Machine-learning estimates, not calculations

When a pair made of C on the Si site and a Na interstitial in 4H-SiC (space group P63mc) is calculated with ML-HSE06 hybrid DFT, the binding energy (positive = bound) for E_F at the CBM is 0.67 eV.